gallium arsenide/silicon interface (substrate: Hg0.625Zn0.375S(001)) by ML-HSE06 + spin-orbit coupling (remark: this method failed a lab check) → electron barrier from the first layer into the second -0.51 eV